Compound	Symmetry	System	Functional	Remark	Result
NiRhSi3	I4mm	-	ML-DFT-r2SCAN	-	interband ε2 (1.5 eV) 19.0
La4Si3Ru9	R-3	-	ML-DFT-r2SCAN	-	interband ε2 (0.75 eV) 64
LiTlAgInS4	I-4	-	ML-r2SCAN+SOC	-	r2SCAN gap with the coupling 1.02 eV
BaZr(VO4)2	P-3	-	ML-r2SCAN shifted to the HSE06 gap	-	efficiency of an ideal solar cell 0.5 μm thick by direct absorption 0.0 %
Mo2VSnN	P4/mmm	-	ML-DFT-r2SCAN	-	resistivity times mean free path 13.8 ×10⁻¹⁶ Ω m²
Sc3Mg2Al	P4/mmm	-	ML-DFT-r2SCAN	-	density 2.66 g/cm³
MgCd2S3	Cmc2_1	T = 300 K	ML-DFT-r2SCAN	-	frequency below which heat is carried (90%) 80 cm-1
Sc3NiPt3	Cmcm	-	ML-DFT-r2SCAN	-	density 10.7 g/cm³
ScCo2Pt	P4/mmm	-	ML-DFT-r2SCAN	-	resistivity times mean free path 12.9 ×10⁻¹⁶ Ω m²
CrB-type NiB (010)/orthorhombic PtSi (101) junction	-	-	ML-r2SCAN+rVV10	-	shortest distance across 2.09 Å
Y2Bi2OS4F	P-4m2	-	ML-DFT-r2SCAN	-	permittivity at 633 nm (ε2) 1.9
Sc4Ti2ZnSi2Rh2	P3m1	-	ML-DFT-r2SCAN	-	elastic constant (C44) 49.0 GPa
Ca5PN5	C2/m	-	ML-DFT-r2SCAN	-	hydrostatic bulk modulus 88 GPa
ZrV3Ga2C2	P3m1	-	ML-DFT-r2SCAN	-	highest plasma frequency 3.25 eV
Cs2P2O6	Immm	at 300 K	ML-r2SCAN+rVV10	-	lattice thermal diffusivity 0.65 mm²/s
La3InO6	Cmc2_1	F_O center	ML-DFT-HSE06	further charges may be stable	transition level below conduction band (+1/0) 0.32 eV